Estimated by a model fitted to DFT

{"formula": "ZrSiO4", "sg": "I41/amd", "case": "La at a Zr site beside F at an O site", "xc": "ML-HSE06", "remark": "shallow levels aren't counted", "+1/0 ionization level above the VBM [eV]": 0.22}
{"formula": "zinc-blende GaAs", "case": "Al on Ga's site next to P on Ga's site", "xc": "ML-predicted HSE06", "binding energy (positive if they attract) (Al_Ga(0) + P_Ga(0) → Al_Ga–P_Ga(0)) [eV]": 0.11}
{"formula": "4H-SiC", "case": "complex of an Al_C substitution and a N_C substitution", "xc": "surrogate HSE06", "binding energy of the pair in charge state +1 [eV]": 0.37}
{"formula": "zinc-blende InP", "case": "substitutional Zn on the In site next to the K-on-In substitution", "xc": "ML-estimated HSE06", "remark": "shallow levels aren't counted", "position of the -1/-2 level above the VBM [eV]": 0.75}
{"formula": "h-BN", "sg": "P63/mmc", "case": "complex of fluorine substituting for nitrogen and a missing nitrogen atom", "xc": "estimated HSE06", "binding energy (positive if they attract) (F_N(0) + v_N(0) → F_N–v_N(0)) [eV]": 1.25}
{"formula": "cubic Sc2O3", "sg": "Ia-3", "case": "Cd on Sc's site next to Y on Sc's site", "xc": "estimated HSE06", "remark": "shallow levels aren't counted", "0/-1 thermodynamic level (from VBM) [eV]": 1.01}
{"formula": "β-Ga2O3", "sg": "C2/m", "case": "K on Ga's site next to interstitial C", "xc": "ML-HSE06", "remark": "shallow levels aren't counted", "ε(+1/0) above the valence band maximum [eV]": 0.87}
{"formula": "zinc-blende GaSb", "case": "1NN complex of an extra H atom between lattice sites with Ti on the Ga sublattice", "xc": "ML-predicted HSE06", "binding energy for E_F pinned at the conduction band's bottom [eV]": 0.76}
{"formula": "HfO2", "sg": "Pca21", "case": "Br migration by the interstitial mechanism, polar orthorhombic, charge +3", "xc": "ML-HSE06", "long-range migration barrier [eV]": 1.7}
{"formula": "monoclinic ZrO2", "case": "one Ba atom in place of a host Zr atom and a single C atom replacing O on neighbouring sites", "xc": "surrogate HSE06", "remark": "shallow levels aren't counted", "thermodynamic charge transition level (+2/-1) from the valence band [eV]": 3.34}
{"formula": "tungstenite (WS2)", "sg": "P63/mmc", "case": "substitutional N on the S sublattice next to an extra, interstitial Co atom", "xc": "estimated HSE06", "E_B (neutral) [eV]": 1.9}
{"formula": "α-Al2O3", "sg": "R-3c", "case": "Be_Al-Sn_Al pair", "xc": "ML-predicted HSE06", "remark": "shallow levels aren't counted", "transition level below conduction band (+2/+1) [eV]": 7.63}
{"formula": "rutile SnO2", "case": "N_O substitution next to selenium at an oxygen site", "xc": "ML-estimated HSE06", "remark": "shallow levels aren't counted", "thermodynamic +2/+1 level above the valence band [eV]": 1.24}
{"formula": "Si", "case": "interstitial N paired with vanadium at a substitutional site", "xc": "ML-HSE06", "binding energy ((vanadium_Si-N_i)[+1] from vanadium_Si[+1] + N_i[0], energy cost of separating the pair) [eV]": 0.99}
{"formula": "bixbyite In2O3", "case": "C-on-In substitution and Ca occupying one In site side by side", "xc": "ML-estimated HSE06", "binding energy with pair and constituents neutral [eV]": 2.96}
{"formula": "wurtzite AlN", "case": "interstitial lithium paired with an extra, interstitial oxygen atom", "xc": "ML-estimated HSE06", "binding energy evaluated at the valence band's top [eV]": 0.17}